Properties predicted by machine learning for real and hypothetical materials:

[ML-r²SCAN and r²SCAN+rVV10] tetragonal KNiPS4 (No. 136): ωLO,max = 617 cm^-1
[ML-r2SCAN] tetragonal La5Al3Co2Si8Ir10 (No. 107): Debye temperature = 368 K